These calculated values have been blurred a little, so none is exact

- m-hafnium(IV) oxide, complex formed by Hf-site Sn and Hf-site Mg: approximate HSE06 pair binding energy ((Mg_Hf–Sn_Hf)⁴⁻ formed from Mg_Hf²⁻ + Sn_Hf²⁻, energy released on pairing) -0.68 eV
- diamond cubic elemental silicon, complex formed by O at an interstitial site and a Se substitutional: approximate HSE06 pair binding energy ((Se_Si–O_i)⁰ formed from Se_Si⁰ + O_i⁰, energy released on pairing) -0.16 eV